Estimated by a model fitted to DFT

[estimated r2SCAN] WS2 in P63/mmc, Se migration by the interstitial mechanism, bulk 2H, charge 0: migration barrier = 0.88 eV